Approximate values from a learned model for materials that may not exist.

ML-r2SCAN+rVV10 with HSE06 band edges run on magnesium tungstate (110)/RbTbSe2(10-14) stack (remark: 4f levels left out) finished: valence band lineup (MgWO4 measured from RbTbSe2) = -3.47 eV